* Ba2O6SrTe (R-3, no. 148), N at the O position (N_O): ML-r²SCAN with HSE06 band edges (remark: further charges may be stable) (+/0) charge transition level above the VBM 1.46 eV
* SbTe5 (R-3m): ML-r²SCAN G 10.7 GPa
* La7Te (Cmcm): ML-r²SCAN G 16.5 GPa
* Ag6Ca12Mg (Im-3, no. 204): ML-PBEsol ρ(300 K) 44.9 μΩ-cm
* LiGa2PS2 (I-4m2): ML-r²SCAN+rVV10 G 32.3 GPa
* As2DyRh4 (P42/mnm, no. 136): ML-r²SCAN (remark: without LO-TO splitting) ω_max(Γ) 259 cm^-1
* 1L-PbI2 contacted by CoSi2(111): ML-r²SCAN+rVV10 unrelaxed W_sep 0.25 J/m^2
* CF3N2O3S2Se2 (P21/c, no. 14): ML-r²SCAN+rVV10 hole effective mass 3.5 m_e